Machine-learning estimates, not calculations

Pbam Ti9Se2(010) on Pm-3m CsPbF3(110); estimated r²SCAN+rVV10 (remark: this method failed a lab check: work of separation); work of separation: 1.03 J/m²
cubic Co₂MnGa(100)/cubic BaSnO₃(100); estimated r²SCAN+rVV10 (remark: this method failed a lab check: work of separation); work of separation: 2.94 J/m²
Fm-3m Cu(100) on Fm-3m K2Pt(110); estimated r²SCAN+rVV10 (remark: this method failed a lab check: work of separation); work of separation: 1.49 J/m²
Pm-3m Pd3Sn(100) on P63/mmc WSe2(0001); estimated r²SCAN+rVV10 (remark: this method failed a lab check: work of separation); work of separation: 1.31 J/m²
hexagonal TaS₂(0001)/cubic Ag₃PO₄(110); estimated r²SCAN+rVV10 (remark: this method failed a lab check: work of separation); work of separation: 0.7 J/m²
I41/amd Sn(100) on I-43d Y2C3(110); estimated r²SCAN+rVV10; work of separation: 1.84 J/m²
orthorhombic AlInN₂(010) [wurtzite (10-10)]/tetragonal Sr₃Ti₂O₇(001); estimated r²SCAN+rVV10; work of separation: 1.01 J/m²
Pm-3m HfIr3(100) on P63/mmc TaS2(0001); estimated r²SCAN+rVV10; work of separation: 2.8 J/m²
hexagonal Ti₂AlC(0001)/orthorhombic Nb₂B₃(010); estimated r²SCAN+rVV10; work of separation: 3.93 J/m²
W(100) (Im3̄m)/rhombohedral BaNiF₆(112̄0); estimated r²SCAN+rVV10 (remark: this method failed a lab check: work of separation); work of separation: 4.01 J/m²
hexagonal NiAs(101̄0)/orthorhombic ZnGeN₂(010); estimated r²SCAN+rVV10 (remark: this method failed a lab check: work of separation); work of separation: 1.24 J/m²
hexagonal ScB₂(0001)/rhombohedral NaHF₂(011̄2); estimated r²SCAN+rVV10 (remark: this method failed a lab check: work of separation); work of separation: 1.36 J/m²
C2/m CuAl(11-2) on Pm-3m FeNi3(110); estimated r²SCAN+rVV10; work of separation: 4.1 J/m²
tetragonal WSi₂(101)/tetragonal TaMoN(001); estimated r²SCAN+rVV10; work of separation: 1.85 J/m²
tetragonal Cu₂CdSnS₄(001)/tetragonal CaGeN₂(001); estimated r²SCAN+rVV10; work of separation: 1.2 J/m²
orthorhombic Hf₃AlN(001)/tetragonal YSi₂(103); estimated r²SCAN+rVV10; work of separation: 2.48 J/m²